amorphous Si–As–Se (41 at.% Si, 49 at.% As and 10 at.% Se)
functional: an ML model of a learned potential
density: 3.84 g/cm³

amorphous Si-Ti-Sr-O-N (cation ratio Si:Ti:Sr = 52:25:23, N/(N+O) = 0.22)
functional: an ML model of a learned potential
density: 3.38 g/cm³

amorphous Ge–Sb–Te–Se–S (11 at.% Ge, 10 at.% Sb, 13 at.% Te, 9 at.% Se and 57 at.% S)
functional: an ML model of a learned potential
density: 3.51 g/cm³

amorphous SiTaAlSrOx (Si:Ta:Al:Sr = 50:35:11:4)
functional: an ML model of a learned potential
density: 4.07 g/cm³

amorphous MgAlTiOx (Mg:Al:Ti = 59:36:5)
functional: an ML model of a learned potential
density: 2.97 g/cm³

amorphous LaAlSiOx (La:Al:Si = 55:28:17)
functional: an ML model of a learned potential
density: 4.91 g/cm³

amorphous As–Te–Se (18 at.% As, 72 at.% Te and 10 at.% Se)
functional: an ML model of a learned potential
density: 5.51 g/cm³

amorphous Si-Al-O-N (cation ratio Si:Al = 62:38, N/(N+O) = 0.36)
functional: an ML model of a learned potential
density: 2.75 g/cm³

amorphous Si-Y-Ta-O-N (cation ratio Si:Y:Ta = 56:37:7, N/(N+O) = 0.3)
functional: an ML model of a learned potential
density: 4.17 g/cm³

amorphous Si72Ta28 oxynitride with 24% N
functional: an ML model of a learned potential
density: 3.96 g/cm³

amorphous Si63Fe37 oxide
functional: an ML model of a learned potential
density: 2.70 g/cm³

amorphous AlSiTiOx (Al:Si:Ti = 62:31:7)
functional: an ML model of a learned potential
density: 2.69 g/cm³

amorphous Ge35Sb6Ta5Se45Ga9
functional: an ML model of a learned potential
density: 4.96 g/cm³

amorphous As72Al28 oxynitride with 37% N
functional: an ML model of a learned potential
density: 3.90 g/cm³

amorphous Si-Sc-Al-La-O-N (cation ratio Si:Sc:Al:La = 58:19:15:8, N/(N+O) = 0.21)
functional: an ML model of a learned potential
density: 3.18 g/cm³

amorphous As26Ge18Te56
functional: an ML model of a learned potential
density: 5.21 g/cm³